A fitted model's guesses for known or invented materials (not first-principles results).

1. Rb$_3$HfPSe$_7$ in P$\bar{1}$: ML-r2SCAN with spin–orbit coupling conduction spin splitting 0 meV
2. Pb2VO5 in C2/c, at 300 K: ML-r2SCAN+U tunnelling percent of conductivity 36
3. Ir$_3$AuF in Cmcm: ML-r2SCAN interband ε2 (2 eV) 25
4. HgMgS (Hg content 31.25%)/MgSe heterojunction grown on In$_{0.875}$Ga$_{0.125}$P(001): ML-HSE06 with spin–orbit coupling estimated first layer's gap 2.5 eV
5. Li$_{30}$Y$_6$TmHf$_6$Pd$_8$ in P6/mmm: ML-r2SCAN interband ε2 (2 eV) 11
6. Rh$_4$Sb$_3$Te$_5$ in R3: ML-r2SCAN cohesive energy with spin-orbit coupling 3.7 eV/atom
7. ZrOs$_2$Si$_3$ in I4/mmm: ML-r2SCAN states at Fermi level 0.37 per eV per atom
8. Ir$_3$RhZr$_3$ in C2/m: ML-r2SCAN resistivity times mean free path along worst axis 27 ×10⁻¹⁶ Ω m²
9. Ba$_4$PdHf$_2$O$_{10}$ in Cmce: ML-r2SCAN distance to the next valence band 0.00 eV
10. Zn$_3$Ga$_3$Ge$_3$O$_{14}$ in P321: ML-r2SCAN Debye temperature 468 K
11. C$_{21}$H$_{21}$NO in P1: ML-r2SCAN+rVV10 isochoric specific heat at 298 K 1.2 J/(g K)
12. Li$_3$Ag$_4$ in R$\bar{3}$: ML-r2SCAN density 6.7 g/cm³
13. Ag3BiTe4 in P-4m2: ML-r2SCAN+rVV10 interband ε2 (1.25 eV) 11
14. Na$_2$P$_2$Se$_6$ in P2$_1$/m: ML-r2SCAN electron Frohlich coupling 1.9
15. SrGa9CuPt3 in R3: ML-r2SCAN reflectance (550 nm) 61 %
16. LaNi$_2$O$_4$ in C2/c: ML-r2SCAN+U mean phonon frequency 340 cm-1